Estimates, from a fitted model

# ML-estimated CTE [10⁻⁶/K]; ML-estimated formation energy [eV atom⁻¹]; ML-estimated thermal conductivity [W/(m K)]
BrCl = 50.4, -0.12, 1.24
Sr0.85Ca0.15Cl2 = 25.7, -2.84, 1.33
Mo0.86Nb0.14 = 5.7, -0.07, 114
Cu2GeS4 = 12.2, -0.37, 2.02
MnGe3S8 = 10.0, -0.52, 2.70
O12P3Sc2Tm = 5.5, -3.31, 7.1
GdIO = 16.5, -2.96, 2.73
CCd2O4 = 12.3, -1.52, 3.23